Estimates, from a fitted model

Columns: ML-estimated Debye temperature θ_D [K]; ML-estimated melting temperature [K]; ML-estimated bulk modulus B [GPa]
SrGa₀.₇₅Al₀.₂₅Ge = 270 1257 51
Mg4Fe7As6 = 320 1300 90
ErRuSn = 270 1761 110
V3Cu2S2 = 380 1464 120
Ti₀.₉₅Zr₀.₀₅Co₂Ge = 430 1753 190
YbAs₁₂Ru₄ (space group Im3̄) = 340 1490 130
HoHf₆In₆ (space group P6/mmm) = 260 1852 100
RbFeI₃ (space group Pm3̄m) = 120 777 15
Ba₃Co₂S₆ = 250 1462 48
YAlRe2C = 320 2078 190
TmNiGa4 = 310 1158 100
Sc4Pd7As6 = 260 1505 120
K₃HS = 270 906 20
YbCo₂Sn = 280 1515 120
NiGe₀.₉₈Al₀.₀₂ = 380 1112 140
Sn3Ir = 250 1264 110
BaAg2SiSe4 (space group I222) = 180 1184 41
La(SiC)₂ = 570 2358 130
ScV₂Ga₂₀ (space group Fd3̄m) = 290 792 80
Sr2CuTe0.27W0.73O6 = 370 1878 140
La3Er10Al12Ni7 = 290 1346 75
LuGe₂B₂C (space group I4/mmm) = 390 1673 130
LaGa₀.₁Si₁.₉ = 360 1719 79
Re0.11Mo0.89 (space group Im-3m) = 440 2808 280
AlInO₃ = 610 2206 210
Y₈B₅ = 320 1592 70
CaEu3H8 = 340 1112 41
Zr2Ni0.43Fe0.57 = 240 1283 100
Ga₃Mo₅ = 430 1857 220
Ru(WO₄)₂ = 350 1463 110
BaCdSb₂ (space group I4/mmm) = 190 1217 39
FeGeH₄C₂O₇ = 390 703 43